Neural-network predictions (not calculations)

[ML-r²SCAN] K2TiO3 (Cmce): transverse acoustic velocity = 2.7 km/s